Surrogate-model predictions

compound  method  remark  work of separation [J/m²]
HfB12(111) on Ti3O(0001)  ML-r2SCAN+rVV10  -  8.7
ErMg(110) on Mg2Sn(111)  ML-r2SCAN+rVV10  this method failed a lab check: work of separation  1.42
Sb2Te(0001) on Ba4Sb2O(001)  ML-r2SCAN+rVV10  this method failed a lab check: work of separation  0.48
CoB(110) on RbMnF3(100)  ML-r2SCAN+rVV10  this method failed a lab check: work of separation  1.25